None of the values below was calculated or measured; each is a machine-learned estimate of what the named method would yield. Some random noise has been added.

What does ML-predicted r2SCAN give for the work of separation of the Al(111)-on-MgB-ended aluminium diboride-type MgB2(10-14) interface carrying 7.8 atoms/nm² of F (remark: not checked against measurements)? 0.4 J/m2.
This section concerns Zn occupying one Si site at the Pd/Si(111) interface (remark: an idealized interface), whose interface segregation energy (lowest-energy interface site minus semiconductor bulk site) in ML-predicted r2SCAN is -1.8 eV.
For reference, the ML-predicted HSE06 defect-pair binding energy (all species neutral, positive for attraction) for As occupying one O site adjacent to an interstitial O atom in Hf0.5Zr0.5O2 in hafnia's polar orthorhombic form, with Hf and Zr in alternate (001) planes is 2.4 eV.
The interfacial segregation energy obtained with ML-predicted r2SCAN for In on the Si sublattice at the boundary between SiGe(001) and a film of VIr (remark: an idealized interface) is -0.57 eV.
In ML-predicted HSE06, the association energy (energy released on pairing, with all species neutral) associated with a single Ge vacancy and the Ru_Ge substitutional defect in adjacent positions in the germanium lattice is about 1.9 eV.
The defect-pair binding energy for the V_S defect immediately neighbouring a single Ru atom replacing Zn in ZnS (remark: all defects neutral), according to ML-predicted HSE06, is about 1.57 eV.
We report the ML-predicted r2SCAN work of separation after relaxation for Al-ended Ti2AlC(0001) (211 MAX structure) coated with Ca(111), with 7.2 atoms of C per square nanometre at the boundary (remark: not checked against measurements) as 1.5 J/m².
The short answer is that the ML-predicted r2SCAN segregation energy (best interface site versus semiconductor bulk, negative values favour pile-up) for the Co interstitial sitting between the NiGa film and the Si(001) surface (remark: an idealized interface) is -1.9 eV.
Property: binding energy (neutral pair relative to its separate neutral parts, positive if bound); system: P on the O sublattice and Fe occupying one Hf site side by side in HfZrO4 (Pc); ML-predicted HSE06 value: 4.86 eV.
If you need the dopant segregation energy (best interface site relative to the semiconductor interior, negative if the interface is preferred) for a substitutional Ge atom at the amorphous Sn0.6Zn0.4O1.6/Si(001) interface (remark: an idealized interface; a learned potential made the glass), ML-predicted r2SCAN gives about -0.17 eV.
Method: ML-predicted HSE06; property: defect binding energy (pair and separate parts all uncharged, positive means bound); structure: the 1NN complex of B substituting for Si with Ni substituting for Ge in SiGe; value: 0.09 eV.
Based on ML-predicted HSE06, the binding energy (energy released when two neutral defects form a neutral pair) for the P-on-S substitution and As at a site normally held by S in adjacent positions in the bulk 2H-MoS2 lattice is estimated at 0.3 eV.
We report the ML-predicted r2SCAN+rVV10 work of separation after relaxation for the Ta(110)/BaO(110) (rock salt structure) stack with N at 4.6 atoms per nm² between the layers (remark: this method failed a lab check: a work of adhesion's change between two substrates) as about 1.7 J/m².
